- La3ScO7 (#38): ML-r2SCAN meta-GGA vibrational free energy (1000 K) -275 meV/atom
- pentlandite-type Co8FeS8: ML-r2SCAN meta-GGA vibrational free energy (1000 K) -250 meV/atom
- Cd3GeAs2S2 (#119): ML-r2SCAN meta-GGA vibrational free energy (1000 K) -431 meV/atom
- NiSc2SnO6 (#146): ML-r2SCAN+U vibrational free energy (1000 K) -195 meV/atom
- Sb12NiO20 (#5): ML-r2SCAN+U vibrational free energy (1000 K) -287 meV/atom
- Cr3Ir (Pm-3n): ML-r2SCAN meta-GGA vibrational free energy (1000 K) -343 meV/atom
- Ce8AsP7O24 (#6): ML-r2SCAN+U vibrational free energy (1000 K) -219 meV/atom
- CuAgH2Se2O8 (#187): ML-r2SCAN meta-GGA vibrational free energy (1000 K) -203 meV/atom
- MgFeTeO6 (#163): ML-r2SCAN+U vibrational free energy (1000 K) -180 meV/atom
- Rb3Pb2CoF9 (#164): ML-r2SCAN+rVV10 vibrational free energy (1000 K) -442 meV/atom
- Au23C6 (#225): ML-r2SCAN meta-GGA vibrational free energy (1000 K) -498 meV/atom
- Ca2PdF6 (#64): ML-r2SCAN meta-GGA vibrational free energy (1000 K) -281 meV/atom
- NbCr5Ga2 (#115): ML-r2SCAN meta-GGA vibrational free energy (1000 K) -337 meV/atom
- Sr2Mg2BiSb (#139): ML-r2SCAN+rVV10 vibrational free energy (1000 K) -485 meV/atom
- SnSi3O8 (P3221): ML-r2SCAN meta-GGA vibrational free energy (1000 K) -146 meV/atom
- Ca2IrO4 (#189): ML-r2SCAN meta-GGA vibrational free energy (1000 K) -233 meV/atom
- Ba4Ta6O19 (#2): ML-r2SCAN meta-GGA vibrational free energy (1000 K) -252 meV/atom
- Sm3Fe2O10 (#12): ML-r2SCAN+U vibrational free energy (1000 K) -234 meV/atom
- FrH (#225): ML-r2SCAN meta-GGA vibrational free energy (1000 K) -404 meV/atom
- MnBCO4 (#8): ML-r2SCAN+U vibrational free energy (1000 K) -118 meV/atom
- Ba12Ga3Si3AsP14 (#160): ML-r2SCAN meta-GGA vibrational free energy (1000 K) -411 meV/atom
- Ca4W2O9 (#15): ML-r2SCAN+U vibrational free energy (1000 K) -233 meV/atom
- SrTb2O4 (#59): ML-r2SCAN+U vibrational free energy (1000 K) -287 meV/atom
- Ce4Li3MnP12 (#2): ML-r2SCAN+U vibrational free energy (1000 K) -314 meV/atom
- Ti2Cr2PtPbO12 (R3): ML-r2SCAN+U vibrational free energy (1000 K) -200 meV/atom
- Rh2GaCrO6 (#146): ML-r2SCAN+U vibrational free energy (1000 K) -168 meV/atom
- BaTb2Te4 (#63): ML-r2SCAN+rVV10 vibrational free energy (1000 K) -548 meV/atom
- LiAlAs2O7 (#5): ML-r2SCAN meta-GGA vibrational free energy (1000 K) -166 meV/atom
- Ba2CaS3 (#164): ML-r2SCAN+rVV10 vibrational free energy (1000 K) -416 meV/atom
- Tb2Cu(SO4)2(TeO3)2 (#2): ML-r2SCAN meta-GGA vibrational free energy (1000 K) -204 meV/atom
- Ca4YO4N (#87): ML-r2SCAN meta-GGA vibrational free energy (1000 K) -243 meV/atom
- Y2ZnTe4 (#12): ML-r2SCAN+rVV10 vibrational free energy (1000 K) -508 meV/atom